| crystal | symmetry | functional | maximum longitudinal piezoelectric stress coefficient [C/m²] |
|---|---|---|---|
| AgAlMg₂Te₄ | I-42m | ML-r²SCAN+rVV10 and r²SCAN | 0.14 |
| PrBS3 | Pna21 | ML-DFT-r2SCAN | 0.36 |
| Ge₂MnO₇Sn₂ | P-42₁m | ML-r²SCAN+U and HSE06 | 0.15 |
| GeHfKO₆ | I4₁md | ML-DFT-r2SCAN | 0.52 |
| Na₂O₃Ti | Cmc2₁ | ML-DFT-r2SCAN | 0.94 |
| Sr3ZrRu2I2O12 | Pc | ML-DFT-r2SCAN | 0.90 |
| TiZr3Se8 | P1 | ML-DFT-r2SCAN | 0.31 |
| FeGd₃NiTe₇ | P6₃ | ML-r²SCAN and HSE06 | 0.68 |
| BaGaO₇ScZn₃ | P6₃mc | ML-DFT-r2SCAN | 1.13 |
| BiNb₂O₈Y | I-4m2 | ML-DFT-r2SCAN | 0.32 |
| GaMgO₇YZn₃ | P6₃mc | ML-DFT-r2SCAN | 0.85 |
| Y2AuCuO4 | P-6m2 | ML-DFT-r2SCAN | 0.05 |
| Ca₂Eu₂₁Lu₃O₄₄Se₂ | C2 | ML-r²SCAN and HSE06 | 0.22 |
| AgCr₂NiSe₄ | P-6m2 | ML-r²SCAN and PBEsol+U | 0.08 |
| Zn3P2S8 | P-4n2 | ML-DFT-r2SCAN | 0.00 |
| Al₅Ba₂O₁₇V₃ | Pc | ML-DFT-r2SCAN | 0.66 |
| TeS2 | C2 | ML-r²SCAN+rVV10 and r²SCAN | 1.65 |
| Ag₂S₂SeTe | Cc | ML-r²SCAN+rVV10 and r²SCAN | 1.37 |
| Al₂Se₂Te | I4₁md | ML-r²SCAN+rVV10 and r²SCAN | 0.14 |
| AsKSr | P-62m | ML-r²SCAN+rVV10 and r²SCAN | 0.10 |
| Cs2Rb3In5O10 | P1 | ML-r²SCAN+U and HSE06 | 0.47 |
| BaCuGaLuO₅ | P4mm | ML-r²SCAN+U and HSE06 | 1.92 |
| Zn2SnGeP4 | I-4 | ML-DFT-r2SCAN | 0.05 |
| AgCuSe₄SiZn | I-4 | ML-DFT-r2SCAN | 0.09 |